Rough figures, taken from calculations and perturbed at random.

For F diffusing interstitially in InP (q = -1), the approximate HSE06 migration barrier (in all three dimensions) is about 1.0 eV.
For the migration barrier (along [0 0 1]) of Pt diffusing interstitially in α-quartz GeO2 (q = 0), approximate r2SCAN yields about 0.50 eV.
As for B diffusing interstitially in GaAs (q = +1), the migration barrier (in all three dimensions) with approximate r2SCAN comes out at about 0.33 eV.
With approximate r2SCAN, the migration barrier (in all three dimensions) for Na diffusing interstitially in CdTe (q = +1) is about 0.37 eV.
The migration barrier (in all three dimensions) that approximate r2SCAN assigns to Pd migration by the interstitial mechanism in SiC (F-43m, 3C, charge +1, unpaired electrons: 1) is 1.7 eV.
The migration barrier (in all three dimensions) for Pt diffusing interstitially in bixbyite Y2O3 (q = +2), according to approximate HSE06, is 1.72 eV.
The approximate HSE06 value of the migration barrier (in all three dimensions) for He diffusing interstitially in bixbyite Sc2O3 (q = 0) is about 0.88 eV.
With exchange and correlation described by approximate HSE06, the migration barrier (within the (0 0 1) plane) for Ru diffusing interstitially in rutile TiO2 (q = +4, unpaired electrons: 2) (remark: r2SCAN's barrier changed by -0.53 eV from the smaller supercell to the larger, so it may not be converged in the cell's size) is about 1.68 eV.
The approximate HSE06 result for the migration barrier (in all three dimensions) of W diffusing interstitially in bixbyite In2O3 (q = +4) (remark: In r2SCAN a form with the displaced host atom further from the guest, or the host further rearranged, lies up to 1.2 eV below the lowest compact form; If the spin changes on the way, to 2 unpaired electrons, the barrier in r2SCAN could be as low as 1.58 eV; If the spin changes on the way, to 2 unpaired electrons, the barrier in HSE06 could be as low as 1.50 eV) is 2.09 eV.
The entry for Cr diffusing interstitially in orthorhombic Si2N2O (q = +1, unpaired electrons: 5) records the approximate r2SCAN migration barrier (along [0 0 1]) as 0.13 eV.
Question: For Si migration by the vacancy mechanism in La2O3 (P-3m1, hexagonal, on La's site, paired with a vacancy of La, charge -2) (remark: The lowest form's or the saddle's largest moves, in the smaller cell and then in HSE06, add up to over 0.8 Å, so HSE06's value is less sure), what is the migration barrier (within the (0 0 1) plane) in approximate r2SCAN? Answer: about 2.34 eV.
Checked the approximate r2SCAN migration barrier (along [0 0 1]) for Ar diffusing interstitially in zircon-type HfSiO4 (q = 0) and got 0.46 eV.
Next is Ge migration by the interstitial mechanism in Y3Al5O12 (Ia-3d, garnet, charge +4) (remark: r2SCAN's barrier changed by -0.59 eV from the smaller supercell to the larger, so it may not be converged in the cell's size; In r2SCAN a form with the displaced host atom further from the guest, or the host further rearranged, lies up to 0.6 eV below the lowest compact form), where approximate HSE06 puts the migration barrier (in all three dimensions) at about 1.4 eV.
For Ge migration by the interstitial mechanism in InP (F-43m, zinc-blende, charge +2), the migration barrier (in all three dimensions) at the approximate HSE06 level of theory is about 1.27 eV.
For Ag migration by the interstitial mechanism in GaAs (F-43m, zinc-blende, charge +1), approximate HSE06 gives the migration barrier (in all three dimensions) as 0.13 eV.
The approximate HSE06 prediction for the migration barrier (in all three dimensions) of K diffusing interstitially in garnet Al5Y3O12 (q = +1) (remark: 1 of the search's elastic bands or relaxations gave no result, which could hide a lower path) is 0.90 eV.
According to approximate r2SCAN, the migration barrier (in all three dimensions) for Sn migration by the vacancy mechanism in MgO (Fm-3m, rock-salt, on Mg's site, paired with a vacancy of Mg, charge 0) equals about 3.07 eV.
Going by approximate r2SCAN, the migration barrier (in all three dimensions) for Ga migration by the vacancy mechanism in Rh (Fm-3m, fcc, on Rh's site, paired with a vacancy of Rh) should be 1.73 eV.
